Surrogate-model predictions

| compound | space group | case | functional | result |
|---|---|---|---|---|
| zinc blende Si$_{0.5}$Ge$_{0.5}$ | - | Sn–F defect pair ($\mathrm{Sn_{Si}}$–$\mathrm{F_{i}}$), compositionally ordered alloy | estimated HSE06 | E$_{b}$ (positive if bound) for neutral pair from neutral constituents 0.06 eV |
| ordered Hf$_{0.5}$Zr$_{0.5}$O$_{2}$ | Pc | Be–vacancy defect pair ($\mathrm{Be_{Hf}}$–$\mathrm{Va_{Zr}}$), compositionally ordered alloy | ML-estimated HSE06 | E$_{b}$ (positive if bound) for ($\mathrm{Be_{Hf}}$–$\mathrm{Va_{Zr}}$)′′′′ formed from $\mathrm{Be_{Hf}}$′′ + $\mathrm{Va_{Zr}}$′′ 0.41 eV |